Ba1 O6 Sb1 V1 (space group #14) by ML-r2SCAN → static dielectric constant 14.4
La2 O11 Ru4 S1 Sm2 (space group #15) by ML-r2SCAN+D4 → static dielectric constant 23.1
Fe2O(SO4)2 (space group P21/c) by ML-r2SCAN+U and HSE06 → static dielectric constant 9.2
Al1 F3 O3 Rb1 Ta1 (space group #24) by ML-r2SCAN+U and HSE06 → static dielectric constant 11.1
Hg1 N2 (space group #205) by ML-r2SCAN and r2SCAN+rVV10 → static dielectric constant 14.5
Ba3GdLuS6 (space group R-3c) by ML-r2SCAN+rVV10 → static dielectric constant 14.1
Fe1 Li2 O4 Sc1 (space group #62) by ML-r2SCAN+U and HSE06 → static dielectric constant 20.1
Al2 N3 Sc1 (space group #164) by ML-r2SCAN → static dielectric constant 28.3
As6 Ce2 Se14 Zr1 (space group #62) by ML-r2SCAN and r2SCAN+rVV10 → static dielectric constant 29.4
Ca1 K1 Na2 O12 P3 Zn2 (space group #15) by ML-r2SCAN+U, with HSE06's ε∞ → static dielectric constant 8.3
Fe1 K1 Se2 (space group #15) by ML-HSEsol → static dielectric constant 9.0
La5 O12 Y3 (space group #1) by ML-r2SCAN and HSE06 → static dielectric constant 15.6
VGaO4 (space group C2/m) by ML-r2SCAN → static dielectric constant 25.0
NaMnO2(TeO3) (space group P212121) by ML-r2SCAN → static dielectric constant 10.8
MgSiN2 (space group Pna21) by ML-r2SCAN → static dielectric constant 8.3
In1 K5 Li1 Sb1 Se6 (space group #9) by ML-r2SCAN → static dielectric constant 9.2